# Estimates from a network trained on simulations for known or invented materials (not simulated directly)

| Formula | Symmetry | Case | Method | Remark | Result |
|---|---|---|---|---|---|
| ReO$_{3}$(110)–Cu(001) interface | - | - | ML-r²SCAN+rVV10 | this method failed a lab check | interfacial work of separation 1.10 J/m² |
| Rh$_{2}$VTi (010) surface | Amm2 | - | ML-r²SCAN+rVV10 | - | work function 4.46 eV |
| amorphous H40C53O4Si3 at 1.916 g/cm³ | - | - | ML-r²SCAN+rVV10 | a learned potential made the glass | formation energy 0.00 eV/atom |
| Cr$_{7}$AlO$_{12}$ | R-3 | - | ML-r²SCAN+U | - | ΔE$_{f}$ -2.50 eV/atom |
| glassy aluminum hafnium silicon lanthanum oxynitride (Hf/(Al+Hf+Si+La) = 0.11, Si/(Al+Hf+Si+La) = 0.1, La/(Al+Hf+Si+La) = 0.04, N/(N+O) = 0.4) | - | - | ML-r²SCAN with HSE06's shift | a learned potential made the glass; this method failed a lab check | estimated band gap energy by the Tauc method 4.51 eV |
| InTm$_{2}$B$_{2}$Te$_{4}$ (111) surface | Cmm2 | - | ML-r2SCAN | - | NH$_{2}$ adsorption energy (r2SCAN) -1.02 eV |
| V$_{3}$Si(100) (Pm-3n)/CdTe(110) (F-43m) | - | - | ML-r²SCAN+rVV10 with HSE06 band edges | this method failed a lab check | n-SBH 0.06 eV |
| Sn$_{4}$Co (10-12) surface | P3$_{1}$21 | - | ML-r2SCAN | - | work function 4.27 eV |
| glassy Y$_{0.47}$Al$_{0.23}$Si$_{0.19}$B$_{0.11}$O$_{1.59}$ | - | - | ML-r²SCAN+rVV10 | a learned potential made the glass | Young's modulus E 103 GPa |
| HgAgPS$_{4}$ | Pmmn | - | ML-r2SCAN | - | hole effective mass m$_{h}$* 1.23 mₑ |
| Mg2GeO4 | R-3 | (21-31) surface | ML-r2SCAN | - | VBM depth below vacuum 6.00 eV |
| MnCaCs$_{2}$Br$_{6}$ | I2$_{1}$2$_{1}$2$_{1}$ | - | ML-HSE06 | - | estimated VBM–CBM gap 5.07 eV |